A fitted model's guesses for materials that may not exist (not simulated directly)

Mg2 Nd3 S8 Ti1(010) surface in Ccc2 | ML-DFT (r2SCAN) | E_surf: 0.7 J m-2
C12H19Cl3O3Si2 in P-1, (110) surface | ML-DFT (r2SCAN) | E_surf: 0.0 J m-2
C4 Sn1 W2 Zr3(0001) surface in P63/mmc | ML-DFT (r2SCAN) | E_surf: 1.3 J m-2
O1 Re1 Sc3(001) surface in C2/m | ML-DFT (r2SCAN) | E_surf: 1.3 J m-2
As2 Cu1 Nb2(011) surface in Immm | ML-DFT (r2SCAN) | E_surf: 1.2 J m-2
Cu8 In1 Sb1 Y2(113) surface in Amm2 | ML-DFT (r2SCAN) | E_surf: 1.3 J m-2
Ir3 Np1 Se7(10-11) surface in R3 | ML-r²SCAN+rVV10 | E_surf: 1.0 J m-2
Bi1 Cd1 Cu1 S3(010) surface in Cmcm | ML-r²SCAN+rVV10 | E_surf: 0.5 J m-2
S1 Si1 Th1(001) surface in I4/mmm | ML-DFT (r2SCAN) | E_surf: 0.5 J m-2
Al5 As3 Te3(111) surface in Pc | ML-r²SCAN+rVV10 | E_surf: 0.7 J m-2
Mn1 Os1 Zr1(010) surface in Imma | ML-DFT (r2SCAN) | E_surf: 2.5 J m-2
K3 Mo2 O8(010) surface in C2/c | ML-r²SCAN+U | E_surf: 0.3 J m-2